Crystal & Space group & Functional & Interband imaginary permittivity ε″ at 3 eV \\
\hline
Y2Zn & R-3m, No. 166 & ML-r²SCAN+rVV10 & 11.1 \\
Cu2HfRuS5 & I-4, No. 82 & ML-r²SCAN+rVV10 & 7.9 \\